According to an ML model of the study of a defect (r2SCAN, against HSE06's band edges), an Y-on-Ca substitution (YCa) in ordered CaHf0.25Zr0.75S3 in R3 (remark: further charges may be stable) has a defect formation enthalpy at mid-gap EF under the growth conditions most favourable to the defect of -0.64 eV. According to ML-r2SCAN+rVV10, MgPo in Fm-3m has a predicted bandgap energy of 0.53 eV. At the ML-hybrid DFT (HSE06) level, a neutral Se monovacancy (VSe) in ordered Mg0.4Cd0.075Hg0.525Se in I-4m2 (μ_Se at the Se-rich limit) shows a formation enthalpy of 1.48 eV. According to ML-DFT (r2SCAN), the Ti-W-Ru compound Ti4WRu5 in P4/mmm has a shear modulus of 113 GPa.